| compound | space group | method | predicted band-gap energy [eV] |
|---|---|---|---|
| tetragonal TaW₂Mo₃ | P4/mmm | ML-HSE06 | 0.00 |
| orthorhombic K₂SnBi₉Se₃I₂₅ | Cmce | ML-DD-RSH-CAM with spin-orbit coupling | 1.96 |
| RbSrPS4 | P21/m | ML-HSE06 | 3.67 |
| Zn2NiPtAu10 | C2/m | ML-HSE06 | 0.00 |
| tetragonal Bi₂(SeO₄)₃ | I-42d | ML-HSE06 | 4.99 |
| tetragonal AlGaSi₃AgAs₅ | I-42m | ML-HSE06 | 0.89 |
| monoclinic La₂TaO₄(VO₄) | P2₁ | ML-HSE06 | 4.75 |
| triclinic Sr₃Ge₂As₄ | P-1 | ML-HSE06 | 1.21 |
| triclinic Ga₃BiO₆ | P-1 | ML-GW (G₀W₀@r²SCAN) | 4.76 |
| KRb3Pb2O6 | Cmc21 | ML-HSE06+D3 | 2.71 |
| cubic Li₄MgZn₃N₄ | P-43m | ML-HSE06 | 2.36 |
| monoclinic MgZrTe₃ | Pc | ML-HSE06 | 0.46 |